Surrogate-model predictions for possibly hypothetical materials (not first-principles results)

La4CrTePdS7 (C2/m) by ML-r2SCAN meta-GGA → isotopically pure average lattice thermal conductivity at 300 K (r2SCAN, BTE) 1.1 W m⁻¹ K⁻¹
Ba₂Ta₅Cr₁₀O₃₂ (barium tantalum chromium oxide) (P1) by ML-r2SCAN meta-GGA → formation energy from the elements -2.7 eV atom⁻¹
Al2WN3 (I4/mmm) by ML-r2SCAN meta-GGA → predicted electronic band gap 0.0 eV
TaTiCuNi intermetallic (Ama2), (010) face by ML-r2SCAN meta-GGA → vacuum work function 4.3 eV
tetragonal MgF₂ (110) deposited on cubic Rb₂S (110) by ML-r2SCAN+rVV10 with HSE06 band edges → VBO (MgF₂ − Rb₂S) -5.3 eV
C₁₃H₁₄MnNO₃ (C2) by ML-r2SCAN+rVV10 → formation energy from the elements -0.2 eV atom⁻¹
CaHf₂Ti₉Al₆ intermetallic (P3̄m1) by ML-r2SCAN meta-GGA (remark: without LO-TO splitting) → top zone-centre optical mode 352 cm-1
crystalline ZrC gate on a-SiO₂ by ML-r2SCAN meta-GGA (remark: a learned potential made the glass) → unrelaxed W_ad 1.2 J/m2